Machine-learning estimates, not calculations

Task: estimate the surrogate HSE06 result for a vacancy of Si next to interstitial Ni in 4H-SiC (remark: shallow levels aren't counted).
Answer: location of ε(0/-1) above the valence band edge 1.5 eV

Task: estimate the ML-predicted HSE06 result for substitutional As on the O sublattice next to Sc replacing a Hf atom in polar orthorhombic HfO2 (remark: shallow levels aren't counted).
Answer: energy of the +6/+4 transition above the valence band top 1.18 eV